Surrogate-model predictions

Task: estimate the ML-r²SCAN+rVV10 result for cubic CdS (100) with a MgAg (100) overlayer (remark: this method failed a lab check: work of separation).
Answer: ideal work of separation 1.52 J/m2

Q: What does ML-r²SCAN+rVV10 give for P6/mmm YSi2(10-10) on I4/mmm NbPd3(001)?
A: The ideal work of separation is 4.65 J/m2.